Estimates from a network trained on simulations for possibly hypothetical materials:

With ML-r2SCAN+rVV10 with HSE06 band edges, we obtain for the Vac_Se defect in Na₆Ta₂Al₂ZnSe₁₂ [Pm] (remark: further charges may be stable) a (+1/0) charge transition level above the VBM of 1.50 eV.
With ML-HSE, we obtain for the Br_Te defect in ZnCdSn₂Te₂S₂ [P2₁] (remark: further charges may be stable) a (+1/0) charge transition level above the VBM of 1.41 eV.
Calculations on the Se_P defect in MgP₂ [C2/c] with ML-HSE (remark: further charges may be stable) yield a (+1/0) charge transition level above the VBM of 1.21 eV.
Calculations on the Vac_As defect in ordered AlAs₀.₇₅P₀.₂₅ [Pmm2] with ML-HSE (remark: further charges may be stable) yield a (+1/0) charge transition level above the VBM of 1.31 eV.
With ML-HSE, we obtain for O vacancy in HfNb(PO4)3 [R3c] (remark: further charges may be stable) a (+1/0) charge transition level above the VBM of 3.59 eV.
With ML-HSE, we obtain for vanadium on the Mg site in AgMg₂GaS₄ [I4̄2m] (remark: further charges may be stable) a (+1/0) charge transition level above the VBM of 1.61 eV.
With ML-r2SCAN with HSE06 band edges, we obtain for the Naᵢ defect in Na₂NbIO₇ [Imma] (remark: further charges may be stable) a (+1/0) charge transition level above the VBM of 3.08 eV.
With ML-DD-RSH-CAM, we obtain for interstitial H in PtO2N2 [R-3m] (remark: further charges may be stable) a (+1/0) charge transition level above the VBM of 2.73 eV.
Calculations on Sb on Ga's site in Ga2SbP [I-42d] with ML-HSE (remark: further charges may be stable) yield a (+1/0) charge transition level above the VBM of 0.92 eV.
With ML-r2SCAN+rVV10 with HSE06 band edges, we obtain for the Vac_Zn defect in CaZn₂Br₆·6H₂O [C2/m] (remark: further charges may be stable) a (+1/0) charge transition level above the VBM of 1.02 eV.
With ML-r2SCAN with HSE06 band edges, we obtain for interstitial Ca in CaSnO3 [P-1] (remark: further charges may be stable) a (+1/0) charge transition level above the VBM of 3.85 eV.
Calculations on the Inᵢ defect in MgIn₂O₄ [R3̄m] with ML-r2SCAN+rVV10 with HSE06 band edges (remark: further charges may be stable) yield a (+1/0) charge transition level above the VBM of 2.75 eV.
Calculations on the Hᵢ defect in CaC₂O₄ [Pmna] with ML-DD-RSH-CAM (remark: further charges may be stable) yield a (+1/0) charge transition level above the VBM of 5.21 eV.
With ML-HSE, we obtain for the As_Se defect in Nd₁₀Se₁₉ [P4₂/n] (remark: further charges may be stable; 4f levels left out) a (+1/0) charge transition level above the VBM of 0.13 eV.
Calculations on the Te_Sb defect in Ag₃SbSe₂S₂ [C2] with ML-r2SCAN+rVV10 with HSE06 band edges (remark: further charges may be stable) yield a (+1/0) charge transition level above the VBM of 0.73 eV.
Calculations on the Mg_Cu defect in KCu₂NbSe₄ [Ama2] with ML-HSE (remark: further charges may be stable) yield a (+1/0) charge transition level above the VBM of 1.50 eV.